Surrogate-model predictions

Within ML-estimated r2SCAN+rVV10, trigonal BeF2 (10-11)/tetragonal CuInS2 (110) is found to have a work of separation of 0.51 J/m². β-Co (111)/orthorhombic NiGe (011) was studied in ML-estimated r2SCAN+rVV10, where its work of separation equals 2.89 J/m². Al3Sc (111) deposited on MoSi-terminated Mo3Si (001) (A15 type) was studied in ML-estimated r2SCAN+rVV10 (remark: this method has passed no lab check, and failed one on pairs that react), where its work of separation equals 3.16 J/m². hexagonal SrAs (10-10)/cubic CsF (100) was studied in ML-estimated r2SCAN+rVV10, where its work of separation equals 0.62 J/m². Within ML-estimated r2SCAN+rVV10, orthorhombic Sc2Te3 (001)/orthorhombic LaYO3 (100) is found to have a work of separation of 1.42 J/m². hexagonal MoP (0001)/rhombohedral La4Ti3O12 (0001) was studied in ML-estimated r2SCAN+rVV10 (remark: this method failed a lab check: work of separation), where its work of separation equals 1.87 J/m². Within ML-estimated r2SCAN+rVV10, hexagonal Ru (10-10)/hexagonal ZrB2 (0001) is found to have a work of separation of 5.84 J/m². trigonal Ni2In3 (01-11)/orthorhombic CuSe2 (101) was studied in ML-estimated r2SCAN+rVV10, where its work of separation equals 1.28 J/m².